Surrogate-model predictions

Fm-3m TaN(100) on Fm-3m Xe(100)
functional: surrogate r2SCAN+rVV10
remark: this method failed a lab check: work of separation
work of separation: 0.26 J/m²